# A fitted model's guesses (not simulated directly)

formula; symmetry; method; reflectance (dip in reflectance) [%]
Ho-Au-In compound HoAuIn; #189; ML-r2SCAN; 46.7
La-Mg compound LaMg; #221; ML-r2SCAN; 53.8
TaSb; P4/nmm; ML-r2SCAN+rVV10; 46.9
GdSc6FeSn2Rh2; #189; ML-r2SCAN; 43.3
MgGe3S4; #123; ML-r2SCAN+rVV10; 49.0
LaSc3Zn4Si12IrPd3; #156; ML-r2SCAN; 48.3
As5PuPb2; Pbam; ML-r2SCAN+rVV10; 47.9
Cu-Pd-Mg compound CuPd4Mg8; #216; ML-r2SCAN; 54.2